# Neural-network predictions for materials that may not exist

formula  space group  system  method  remark  result
cubic Al7Ga21H4Pd  Pm-3m  -  ML-DFT (r2SCAN)  -  shear modulus 22.9 GPa
monoclinic Ti3GeO8(102) surface  P2/m  -  ML-DFT (r2SCAN)  -  ionization potential 7.92 eV
hexagonal CrCu2  P6422  -  ML-DFT (r2SCAN)  -  orientation-averaged linear expansion coefficient α(300 K) 14.4 10⁻⁶/K
1L-WS2 contacted by AuIn2 (111)  -  -  ML-r2SCAN+rVV10 with HSE06 band edges  this method failed a lab check  electron Schottky barrier 0.56 eV
cubic In3GaP4  P-43m  point defect Zn(Ga), at the chemical potential limit most favorable to the defect  ML-r2SCAN with HSE06 band edges  further charges may be stable  energy of defect formation with the Fermi level at the gap centre 0.08 eV
Mg3Te2Cl2  Pmmn  -  ML-DFT (r2SCAN)  -  high-frequency dielectric constant 4.82
monoclinic Ca6SeS5  C2/m  point defect As(Se)  ML-hybrid DFT (HSE06)  further charges may be stable  (+/0) level relative to the valence band maximum 0.49 eV
cubic MgCd3O4(100) surface  P-43m  -  ML-DFT (r2SCAN)  -  surface energy γ 1.27 J/m2
amorphous N23H39B38 at 2.210 g/cm³  -  -  ML-r2SCAN+rVV10  a learned potential made the glass  formation energy -0.36 eV per atom
monoclinic SrDy2(SO4)4  C2/m  -  ML-DFT (r2SCAN)  -  total (electronic + ionic) dielectric constant 7.9
VPd2/ZnO (000-1) interface  -  -  ML-r2SCAN with HSE06 band edges  this method failed a lab check  electron Schottky barrier 0.22 eV
monoclinic SbCr2O7  P2/c  -  ML-DFT (r2SCAN)  -  shear modulus 62 GPa